Ca5SbAl2 (No. 55); ML-r2SCAN; solar absorptivity of the opaque material 49.8 %